Approximate values: calculated results with some random noise added.

Within the approximate hybrid DFT (HSE06) approximation, the pair binding energy (neutral pair from neutral constituents, energy released on pairing) for Si on Zr's site next to Sr on Zr's site in monoclinic ZrO2 (P21/c) (remark: the host may rearrange around Si_Zr–Sr_Zr(0); the host may rearrange around Sr_Zr(0)) takes the value 1.4 eV.
The value we adopt for the approximate hybrid DFT (HSE06) pair binding energy (neutral pair from neutral constituents, energy released on pairing) of P replacing Si next to F replacing O in zircon (ZrSiO4) is about 2.7 eV.
Using approximate hybrid DFT (HSE06), we find that the pair binding energy (neutral pair from neutral constituents, energy released on pairing) for interstitial H next to La replacing Zr in monoclinic ZrO2 is about 4.94 eV.
In approximate hybrid DFT (HSE06), the pair binding energy (neutral pair from neutral constituents, energy released on pairing) associated with interstitial Be next to Fe replacing Ga in GaN is 1.6 eV.
The table lists the approximate hybrid DFT (HSE06) pair binding energy (neutral pair from neutral constituents, energy released on pairing) for Zn replacing Al next to Si replacing Al in α-Al2O3 (R-3c, No. 167) as 7.21 eV.
The approximate hybrid DFT (HSE06) result for the pair binding energy (neutral pair from neutral constituents, energy released on pairing) of O replacing N next to Ca replacing Al in AlN is 5.5 eV.
With approximate hybrid DFT (HSE06), the pair binding energy (neutral pair from neutral constituents, energy released on pairing) for a vacancy of O next to interstitial H in rhombohedral LaAlO3 (R-3c) (remark: the atom fills the vacancy) is about 3.67 eV.
In approximate hybrid DFT (HSE06), the pair binding energy (neutral pair from neutral constituents, energy released on pairing) associated with a vacant S site next to Al replacing Zn in zinc-blende ZnS (F-43m, No. 216) is about 0.65 eV.
We report the approximate hybrid DFT (HSE06) pair binding energy (neutral pair from neutral constituents, energy released on pairing) for Sn replacing Zn next to Mg replacing Zn in ZnO as about 0.34 eV.
What does approximate hybrid DFT (HSE06) give for the pair binding energy (neutral pair from neutral constituents, energy released on pairing) of interstitial H next to a Bi substitutional in Ge? about 1.89 eV.
Estimated pair binding energy (neutral pair from neutral constituents, energy released on pairing) for a Sn substitutional next to a Si substitutional in Ge (approximate hybrid DFT (HSE06)): about 0.12 eV.
Question: For interstitial N next to As replacing Si in 4H-SiC (remark: N_i can rearrange into a lower defect), what is the pair binding energy (neutral pair from neutral constituents, energy released on pairing) in approximate hybrid DFT (HSE06)? Answer: 1.6 eV.
